Task: estimate the ML-r2SCAN+rVV10 with HSE06 band edges result for CoCr2O4(100) (Fd-3m) on a BaCO3(101) (Pnma) substrate.
Answer: valence band step from BaCO3 to CoCr2O4 1.21 eV

Task: estimate the ML-r2SCAN result for Te solute in Cu at 700 K.
Answer: GB segregation free energy -0.93 eV

Task: estimate the ML-r2SCAN+rVV10 result for Ti3AsS3 (P21/m).
Answer: shear modulus G 57 GPa

Task: estimate the ML-r2SCAN+rVV10 result for 54.6In2O3·31.9SiO2·13.4Bi2O3 glass (remark: a learned potential made the glass).
Answer: formation energy relative to the pure elements -2.01 eV per atom

Q: What does ML-r2SCAN+rVV10 give for bilayer CuTe2I (remark: this method failed a lab check)?
A: The separation work is 0.301 J m-2.

Q: What does ML-r2SCAN give for Sn3Cu4Ce3La9GeS28 (No. 1)?
A: The ε_s is 19.4.

Task: estimate the ML-r2SCAN with HSE06 band edges result for the Ni_Li defect in alpha-pentalithium aluminate (remark: further charges may be stable).
Answer: ε(0/-) − E_v 5.61 eV

Task: estimate the ML-r2SCAN+rVV10 result for BiZnS2F (No. 129).
Answer: m_h* 0.35 m_0

Task: estimate the ML-r2SCAN+rVV10 result for amorphous Ag49Al31Pb20 oxide (remark: a learned potential made the glass).
Answer: density (d) 6.45 g/cc

Task: estimate the ML-r2SCAN+rVV10 result for Cd2Ca3As2Se2 (10-17) (No. 166).
Answer: ionization energy 4.13 eV

Task: estimate the ML-r2SCAN+D4 result for Y6PSe3S2 (C2/m).
Answer: K_0 88 GPa

Task: estimate the ML-r2SCAN result for cubic WNaO3.
Answer: shear modulus G 112 GPa

Task: estimate the ML-r2SCAN result for crystalline Nb3Cu in contact with amorphous HfO2 (remark: a learned potential made the glass).
Answer: rigid work of separation 2.94 J m-2

Task: estimate the ML-r2SCAN result for AuAl2SrNaO5 (No. 82).
Answer: K_0 95 GPa

Q: What does ML-r2SCAN+rVV10 give for the neutral V_Mo defect in Mo2TeSe3 (No. 64) (Mo-rich growth conditions)?
A: The E_form is 4.94 eV.

Task: estimate the ML-DD-RSH-CAM result for the Mo_O defect in Au2O7Se2 (No. 32) (remark: further charges may be stable).
Answer: ε(0/-) − E_v 2.94 eV

Task: estimate the ML-r2SCAN+rVV10 result for BaTeSe2 (P-421m) (remark: without LO-TO splitting).
Answer: top zone-centre optical mode 209 1/cm

Q: What does ML-r2SCAN give for Sr5Ba3Si4 (strontium barium silicide) (No. 35) (remark: without LO-TO splitting)?
A: The top zone-centre optical mode is 246 1/cm.

Q: What does ML-r2SCAN give for Zn3Ta in contact with amorphous ZrO2, with 4.5 interfacial O atoms per nm² (remark: a learned potential made the glass)?
A: The rigid work of separation is 2.86 J m-2.

Q: What does ML-r2SCAN give for crystalline Pd in contact with amorphous HfSiO4 (remark: a learned potential made the glass; this method failed a lab check)?
A: The effective work function is 5.40 eV.

Q: What does ML-r2SCAN+rVV10 give for Te19S81 glass (remark: a learned potential made the glass)?
A: The formation energy relative to the pure elements is 0.12 eV per atom.

Q: What does ML-r2SCAN with HSE06 band edges give for PdSn3 on InAlAs2(110) (remark: this method failed a lab check)?
A: The Schottky barrier Φ_n is 0.65 eV.

Q: What does ML-r2SCAN+rVV10 with HSE06 band edges give for Ir(001) on SiC(10−10) (4H structure)?
A: The Schottky barrier Φ_n is 1.91 eV.

Task: estimate the ML-HSE06+SOC result for In0.5Al0.5As0.0625P0.9375/HgMgS (31.25% Hg), strained to GaAs0.4375P0.5625 (110) (remark: this method failed a lab check).
Answer: conduction band step from In0.5Al0.5As0.0625P0.9375 to Hg0.3125Mg0.6875S -0.29 eV

Q: What does ML-HSE06+SOC give for SiGe (3.125% Ge)/Ge, strained to GaAs (001) (remark: this method failed a lab check)?
A: The conduction band step from Si0.96875Ge0.03125 to Ge is 0.68 eV.

Q: What does ML-r2SCAN give for AuBi2Sr2O2F9 (No. 2)?
A: The shear modulus G is 23.7 GPa.

Q: What does ML-r2SCAN give for crystalline Mo3Ru on amorphous HfO2 with 7 O/nm² between them (remark: a learned potential made the glass)?
A: The rigid work of separation is 2.63 J m-2.

Q: What does ML-r2SCAN give for amorphous Ti36Y26Si20Ta18 oxide (remark: a learned potential made the glass)?
A: The energy of formation (E_form) is -3.16 eV per atom.

Q: What does ML-r2SCAN give for Ca5Hf2Tl2O12 (calcium hafnium thallium oxide) (No. 2)?
A: The electronic dielectric constant is 4.32.

Q: What does ML-HSE06 give for LaTiF (lanthanum titanium fluoride) (No. 6)?
A: The predicted VBM–CBM gap is 0.00 eV.

Task: estimate the ML-r2SCAN+rVV10 result for 63.5B2O3·26.1SiO2·10.4Y2O3 glass (remark: a learned potential made the glass).
Answer: Young modulus 47.7 GPa

Task: estimate the ML-HSE06 result for Mn4Cr2GeSb2TeS13 (Cmmm).
Answer: predicted VBM–CBM gap 0.79 eV